Machine-learning estimates for materials that may not exist.

ML-r²SCAN predicts that MgPt2Cu (P4/mmm) has a second-order elastic constant C13 of 149 GPa.
ML-r²SCAN predicts that AgCrTiSe4 (I2_12_12_1, #24) has a second-order elastic constant C13 of 60 GPa.
ML-r2SCAN+rVV10 gives Ag2HgSeI2 (Cmc21) a second-order elastic constant C13 of 24 GPa.
ML-r²SCAN predicts that Sr2MgZn (P4/mmm, #123) has a second-order elastic constant C13 of 18 GPa.